CaGeP2 [C2/c] / ML-r2SCAN / static dielectric constant κ: 18
FeS6F2 [C2/m] / ML-r2SCAN and r2SCAN+rVV10 / static dielectric constant κ: 7
CsY3GeI6 [P-42m] / ML-r2SCAN and r2SCAN+rVV10 / static dielectric constant κ: 11
Sr5Ta4O15 [P-3m1] / ML-r2SCAN / static dielectric constant κ: 53
BaSrCaP2 [Cmc21] / ML-r2SCAN / static dielectric constant κ: 17
LiSiAlO4 [I-4] / ML-HSE06 / static dielectric constant κ: 5.3
nickel dichromate (NiCr2O7) [P-1] / ML-r2SCAN+U, with HSE06's ε∞ / static dielectric constant κ: 6.4
Cs2MgS2 [Ibam] / ML-r2SCAN and r2SCAN+rVV10 / static dielectric constant κ: 8
CuBe4O4F [P-3m1] / ML-r2SCAN+U and HSE06 / static dielectric constant κ: 7
Ti9Fe3SbO21 [P-1] / ML-r2SCAN+U and HSE06 / static dielectric constant κ: 33
NH4LiAsO3F [P21/c] / ML-r2SCAN and r2SCAN+rVV10 / static dielectric constant κ: 5.3
Cr2MoW3O18 [R-3] / ML-HSE06 / static dielectric constant κ: 25
salesite (basic copper iodate) / ML-r2SCAN+rVV10 and HSE06 / static dielectric constant κ: 8
SrTiGeO5 [C2/c] / ML-r2SCAN / static dielectric constant κ: 44
CsSe3 [P1] / ML-r2SCAN and r2SCAN+rVV10 / static dielectric constant κ: 9
YCuMnO4 [P2/m] / ML-r2SCAN+U+rVV10 and HSE06 / static dielectric constant κ: 14
HgMn2(VO4)2 [P-1] / ML-r2SCAN+U and HSE06 / static dielectric constant κ: 12
LaPaTe4 [R-3m] / ML-r2SCANh / static dielectric constant κ: 24
KBi5SeCl2O10 [P-1] / ML-r2SCAN / static dielectric constant κ: 33
NaAl(CN2)2 [Pbcn] / ML-r2SCAN / static dielectric constant κ: 8
PaAl4N3O16 [Pbam] / ML-r2SCAN / static dielectric constant κ: 8
TaAg2MnF8 [Cmc21] / ML-r2SCAN and HSE06 / static dielectric constant κ: 9
Sr7MgW8O32 [P1] / ML-B3LYP / static dielectric constant κ: 9
SrCrF5 [P212121] / ML-r2SCAN, with HSE06's ε∞ / static dielectric constant κ: 7